Predictions of a model fitted to DFT for possibly hypothetical materials.

At the ML-HSE06+D3 level, CdNi2O14PbRu2 in P2_1/c, no. 14 shows a formation energy of -0.8 eV atom⁻¹. At the ML-hybrid DFT (HSE06) level, C4CdN4S4Zn in I-4, no. 82 shows a predicted bandgap energy of 4.7 eV. According to ML-DFT (r2SCAN), Ba2ZnO3 in C2/c has a conduction-band effective mass of 0.4 m_e. At the ML-r2SCAN with hybrid band edges level, single-layer MoS2 with an a-Si0.7B0.3Se0.74N0.74 overlayer (remark: a learned potential made the glass; this method failed a lab check) shows a conduction band discontinuity (barrier for electrons) of 1.9 eV. According to ML-r2SCAN with HSE06 band edges, Hf5Sn3 on AlAs(110) (remark: this method failed a lab check) has a Φ_Bn of 0.7 eV. According to ML-r2SCAN+rVV10, SiBON glass (27.1 at.% Si, 10 at.% B, 50.3 at.% O and 12.6 at.% N) (remark: a learned potential made the glass) has a ΔE_f of -2.4 eV atom⁻¹. According to ML-r2SCAN with hybrid band edges, amorphous Nb0.8Mg0.2O2.2 on monolayer WSe2 (remark: a learned potential made the glass; this method failed a lab check) has a conduction band discontinuity (barrier for electrons) of -0.1 eV. At the ML-r2SCAN on a learned potential's paths level, V_O migration in LaO3Y in R-3c, no. 167 (ion charge: -2, path: the easiest) shows a migration energy of 0.5 eV. According to ML-hybrid DFT (HSE06), Al on Ge's site in Cu2ZnGeTe3S in Cm (remark: further charges may be stable) has an acceptor level (0/−1) above E_v of 0.0 eV. At the ML-DFT (r2SCAN) level, Al3Fe6Ge3Na3S20Sn in P2, no. 3 shows a conduction-band effective mass of 7 m_e. At the ML-r2SCAN+rVV10 level, amorphous La84Ti16 oxide (remark: a learned potential made the glass) shows an E-modulus of 82 GPa. At the ML-r2SCAN with HSE06 band edges level, V_O in Ga3O4 in P2_1/c, no. 14 (in the growth that favours it most) (remark: further charges may be stable) shows a formation energy for E_F in the middle of the band gap of 0.8 eV. At the ML-r2SCAN+rVV10 level, amorphous tantalum strontium oxynitride (Ta0.55Sr0.45O1.07N0.503) (remark: a learned potential made the glass) shows a density of 6.7 g/cm³. According to ML-r2SCAN+U, B2NiO6Si in R-3, no. 148 has a conduction-band effective mass of 13 m_e. According to ML-r2SCAN+rVV10, amorphous Zr0.48Al0.22La0.17Nb0.13Ox (remark: a learned potential made the glass) has an E-modulus of 119 GPa. At the ML-hybrid DFT (HSE06) level, amorphous Si0.77Ti0.17Sr0.06Ox (remark: a learned potential made the glass) shows a predicted E_g (with band tails) of 4.7 eV. According to ML-DFT (r2SCAN), Bi2O5Sn in Cm, no. 8 (remark: without LO-TO splitting) has a maximum zone-center phonon frequency (no LO-TO splitting) of 676 cm^-1. According to ML-r2SCAN+U, Fr2MoF6 in I4/mmm has a formation energy of -2.9 eV atom⁻¹. According to ML-DFT (r2SCAN), Ga3LaPd in I4mm, no. 107 has a ρ(300 K) of 21 μΩ-cm. According to ML-r2SCAN+rVV10, amorphous Si0.8Ti0.14B0.06Ox (remark: a learned potential made the glass) has an E-modulus of 60 GPa. At the ML-DFT (r2SCAN) level, AgZn2Zr in P-6m2, no. 187 shows an intraband plasma frequency of 4.0 eV. According to ML-DFT (r2SCAN), the (101) surface plane of AgCaIr3Sc4 in P4/nmm, no. 129 has a work function of 3.2 eV. According to ML-r2SCAN+rVV10 with HSE06 band edges, single-layer HfSe2 supported on Cu(100) (remark: this method failed a lab check) has a Φ_Bn of 0.2 eV. At the ML-DFT (r2SCAN) level, Fe6LaNd in P-6m2, no. 187 shows a rigidity modulus of 33 GPa.